tetragonal TaVW4Mo2 (P-4m2, #115) by ML-r2SCAN -> reflectivity for light of wavelength 550 nm 55.3 %
orthorhombic Se3Pt3Sn (Cmcm, #63) by ML-r2SCAN -> reflectivity for light of wavelength 550 nm 48.0 %